Estimates, from a fitted model

For each compound: ML-estimated average atomic volume [Å³]; ML-estimated Debye temperature [kelvin]; ML-estimated thermal conductivity [W/(m K)]
Er2Ge2Co: 19.16 320 2.07
TbPdBi0.9Te0.1: 24.4 210 1.75
Ta0.25Nb0.75Se2: 21.6 220 3.87
CuH12N6O10Sn6: 10.53 390 3.23
Sr2H14Cl4O15: 11.29 300 1.11
RbVCdO4: 16.51 290 1.73
Ba2FeIO3: 21.0 250 2.29
Na3V2BO8: 12.92 410 2.19
HfHN4ClO9: 14.26 230 1.59
La9Er16Hg2P3Cl4: 28.2 190 1.50
Li2BH4IO4: 11.75 330 1.44
Pr5N2Cl9: 24.2 240 1.18
FeBa2O6: 15.13 270 2.00
CdHg4C6O6I4N6: 21.6 140 0.96
HoMoH3C5STe8 [P-1, No. 2]: 23.4 160 1.60
Na2SiP4O13: 12.37 520 2.03
Nb3TaBr3O6: 17.35 270 2.96
Fe17Si12: 11.94 500 4.55
CaCu4P2: 14.58 330 27.5
CaYAgTe3: 29.4 190 0.92
GaCo2SbO6: 10.55 510 5.8
HfP2Se6: 27.3 150 1.84
Rb2CaO2: 21.0 260 1.87
ZnH4CSN0.85Li0.15: 11.38 310 1.55
Sr2FeCaPb2O6 [Pmc21, No. 26]: 16.22 290 1.19
LiAlAu [P63/mmc, No. 194]: 15.70 280 47.4
TiTe4I6: 38.8 120 0.61
Zr0.9Er0.1P: 18.64 430 13.0
Zn3GeN [Pm-3m]: 14.51 280 11.3
SrEr2Si3O10: 12.85 470 2.11
Be4SeO7: 9.62 710 9.0
RbGaSe2: 30.2 170 1.47